formula & symmetry & system & method & ionization energy [eV] \\
\hline
TiGe3O8 & Immm & (010) surface & ML-DFT-r2SCAN & 8.09 \\